triclinic Cs₆F₂₉Hf₃Rb₆U₂ [P1], at 300 K | ML-r2SCAN+U | lattice thermal conductivity κ_pure of isotopically pure material: 0.5 W/(m·K)
AlVAu [Pmna], Au and V on each other's sites, charge: 0 | ML-r2SCAN | formation energy of a close antisite pair: 1.0 eV
Sr2TeS [R-3m] | ML-r2SCAN+rVV10 | E_f: -2.2 eV/atom
Rb2Sn10Rh3O3F39 [P1] | ML-HSE06 | estimated energy gap: 2.7 eV